Machine-learning estimates, not calculations

Compound  Functional  Remark  Work of separation [J/m²]
Pm-3m TmAu(111) on Fddd TiSi2(010)  estimated r2SCAN+rVV10  -  3.12
Mo₂N (001)/Er (0001) interface  estimated r2SCAN+rVV10  -  3.55
TiRu (111)/K₂SO₄ (100) interface  estimated r2SCAN+rVV10  this method failed a lab check: work of separation  0.89
I41/amd WB(112) on Fm-3m LuS(100)  estimated r2SCAN+rVV10  -  2.36
TiSi₂ (010) [Cmcm]/Cu₂SiS₃ (010) interface  estimated r2SCAN+rVV10  this method failed a lab check: work of separation  1.99
RbCl (100)/CaF₂ (111) interface  estimated r2SCAN+rVV10  -  0.25
HoRh (111)/Cs₂PbCl₆ (111) interface  estimated r2SCAN+rVV10  this method failed a lab check: work of separation  1.95
Sn (110)/IrSi (010) interface  estimated r2SCAN+rVV10  -  2.26